Formula, Space group, Method, Cohesive energy Ec [eV per atom]
Ga3AuLa2, No. 191, ML-DFT (r2SCAN), 4.1
AuBr2, No. 12, ML-r2SCAN+rVV10, 2.4
Ti3Si4W2O16, P4/mmm, ML-DFT (r2SCAN), 6.5
CuGa2Fe, No. 123, ML-DFT (r2SCAN), 3.6
NiSr2Ge7, No. 129, ML-r2SCAN+rVV10, 4.1
Sc4O2Se3, C2/m, ML-DFT (r2SCAN), 5.7
Ga5BiSe, P1, ML-r2SCAN+rVV10, 3.0
In4MgTe3, No. 13, ML-r2SCAN+rVV10, 2.9
WPaKO6, No. 74, ML-DFT (r2SCAN), 6.5
SnAu2ZnTe4, No. 121, ML-r2SCAN+rVV10, 3.0
BiLa3Te2, No. 164, ML-r2SCAN+rVV10, 5.0
Al2Au3Ti, No. 194, ML-DFT (r2SCAN), 4.1
Co2YSi, No. 51, ML-DFT (r2SCAN), 5.0
Ir3YB2, No. 74, ML-DFT (r2SCAN), 7.0
TaTi5O3, No. 157, ML-DFT (r2SCAN), 6.3
Fe4Ti2Sc12N3, No. 111, ML-DFT (r2SCAN), 4.9
Cu2SbBiTe2, No. 31, ML-DFT (r2SCAN), 2.9
MnNi6Mg5, No. 71, ML-DFT (r2SCAN), 3.5
Mn2CsI5, No. 140, ML-r2SCAN+rVV10, 2.9
Al3Mn2V3, No. 71, ML-r2SCAN+rVV10, 4.4
Zn4Pt2Ir, No. 35, ML-DFT (r2SCAN), 3.9
In3Pd2Pt, No. 227, ML-DFT (r2SCAN), 4.1
Au4Sn, No. 12, ML-DFT (r2SCAN), 3.4
Pb5S2I6, No. 12, ML-r2SCAN+rVV10, 3.0
HfBeN2, No. 156, ML-DFT (r2SCAN), 6.4
Pt8Ca3Sr, No. 160, ML-DFT (r2SCAN), 5.4
Pd3AgAl3, C2/m, ML-DFT (r2SCAN), 4.4
Zn8Cu9Rh, No. 67, ML-DFT (r2SCAN), 3.0
La2Zr3Sc2Cl3, No. 139, ML-DFT (r2SCAN), 4.9
Cs2B3ON3, No. 150, ML-DFT (r2SCAN), 5.6
LaYZn2In6, I-4m2, ML-DFT (r2SCAN), 2.9
Ni12Mn9Na3KGe15, No. 166, ML-DFT (r2SCAN), 3.9